ML estimates for known or invented materials (not calculations).

crystal  space group  method  remark  result
ordered Si0.25Ge0.75S2  Cmmm  ML-r2SCAN+rVV10  -  modulus of rigidity (G) 30 GPa
HfAg3Zn2 intermetallic  P6_3/mmc  ML-r2SCAN  -  intraband plasma frequency 4.7 eV
PbHf2S6 (lead hafnium sulfide)  P-31m  ML-r2SCAN  -  hole effective mass 0.8 m₀
HfO2 with a largely disordered SrZr metal gate  -  ML-r2SCAN  a learned potential made the glass  unrelaxed work of separation 3.3 J/m2